Estimated by a model fitted to DFT

crystal & case & functional & association energy (positive if bound) for $\mathrm{Ti_{Ga}}^{0}$ + $\mathrm{vanadium_{i}}^{1+}$ ⇌ ($\mathrm{Ti_{Ga}}$–$\mathrm{vanadium_{i}}$)$^{1+}$ [eV] \\
\hline
wurtzite GaN & pair made of substitutional titanium on the gallium site and the vanadium interstitial & surrogate HSE06 & 0.79 \\